Estimates from a network trained on simulations for real and hypothetical materials

ML-r2SCAN+D3 predicts that non-crystalline Sb45S39Te10Ge6 (remark: a learned potential made the glass) has a form. energy of -0.11 eV per atom.
ML-r2SCAN+rVV10 with HSE06 band edges predicts that C_As in SiAs2 [Pbam, No. 55] (remark: further charges may be stable) has an acceptor ionization energy (0/-) of 0.36 eV.
ML-r2SCAN+rVV10 with HSE06 band edges gives K(110) on TiO2-ended BaTiO3(001) (cubic perovskite structure) an n-type Schottky barrier height of -0.26 eV.
an ML model of a dielectric-dependent hybrid + SOC predicts that the PbHfO3–NaTaO3 heterointerface grown on PbSnO3(001) (remark: this method failed a lab check) has a conduction band step from PbHfO3 to NaTaO3 of -0.29 eV.